Machine-learning estimates, not calculations

formula; method; remark; W_sep [J/m²]
monoclinic molybdenum dioxide (100)/hexagonal palladium silicide (0001) interface; ML-predicted r2SCAN+rVV10; -; 1.5
P21212 Pd7Se4(100) on P-6m2 WC(10-11); ML-predicted r2SCAN+rVV10; -; 3.1
hexagonal LaCu2(10-10)/hexagonal NdGa2(10-12) interface; ML-predicted r2SCAN+rVV10; -; 2.6
C2/m Pt3Si(10-1) on Fm-3m ScAs(100); ML-predicted r2SCAN+rVV10; -; 1.9
antifluorite beryllium carbide (111)/trigonal MgBe2N2(0001) interface; ML-predicted r2SCAN+rVV10; -; 3.3
orthorhombic dicobalt silicide (001)/monoclinic tantalum triselenide (001) interface; ML-predicted r2SCAN+rVV10; -; 1.9
Pb(001) on Ti5Si3(10−10) (Mn5Si3 structure); ML-predicted r2SCAN+rVV10; this method has passed no lab check, and failed one on pairs that react; 1.5
Fd-3m LaPt2(111) on Pa-3 PdSb2(100); ML-predicted r2SCAN+rVV10; -; 2.2